Estimates, from a fitted model

# ML-estimated elastic constant C33 [GPa]; ML-estimated hardness [GPa]; ML-estimated bulk modulus [GPa]; ML-estimated Debye temperature θ_D [K]; ML-estimated formation energy [eV/atom]
ZrFeBr6, 29.8 1.04 11 142 -1.3
Pd$_2$SiO$_4$, 242 9.7 120 393 -1.7
SnIF [P4/nmm], 23.7 1.00 22 134 -1.4
Ti$_{1.2}$Al$_{0.8}$, 178 6.7 110 488 -0.37
FeH2, 177 4.17 120 640 0.00
CdC$_9$I$_4$F$_7$, 27.8 1.58 10 151 -0.64
Pd$_8$SnSc, 218 3.17 160 278 -0.56
OSi$_2$, 142 10.0 66 527 -1.1